Estimates, from a fitted model

Columns: ML-estimated C_44 [GPa]; ML-estimated Young's modulus [GPa]; ML-estimated point of fusion [kelvins]
DySe = 17.8, 92, 2500
V2N = 150, 359, 2400
Sm9Te13 = 29.3, 70, 1900
Nd2Os2O7 = 83, 197, 2000
N0.03Pt0.97 = 69, 158, 1800
GaCu = 58, 132, 760
MgMo2 = 73, 169, 1700
KSrF3 = 17.0, 57, 1400
YZnO3 = 62, 158, 1900
EuGa3 = 41.8, 89, 1100
ZnZrV2O8 = 44.9, 125, 1500
Si0.9P0.1 = 67, 148, 1400
GaZn3 = 33.2, 96, 540
Cs4RbMg2Cl9 = 5.8, 21.9, 850
K0.6Li0.4SbO3 = 32.3, 100, 1600
VMoAs = 105, 250, 1900
Hf0.77Y0.23O1.909 = 85, 243, 2600
HoCrMoO6 (space group P-31c, No. 163) = 71, 181, 1900
BaCu9Pt15 = 77, 190, 1600
Sr(HSe)2 = 10.7, 23.9, 760
Re0.46Ir0.54 (space group P6_3/mmc, No. 194) = 239, 608, 3000
Eu0.99Hg0.01S = 26.8, 87, 2300
F = 1.66, 8.9, 78
Zn2Si = 53, 125, 990
KCl0.53Br0.47 = 6.0, 21.5, 980
Fe0.35Ni0.65 = 114, 208, 1700
SiSn3 = 35.6, 69, 660
ErB2Ni2Au (space group I4/mmm, No. 139) = 71, 207, 1600
K3Ba3YF12 = 18.6, 55, 1200
K7O = 2.07, 4.14, 470
MoNbV0.9Mn0.1 = 46.5, 166, 2200
Ni0.3Rh0.7 = 152, 312, 1800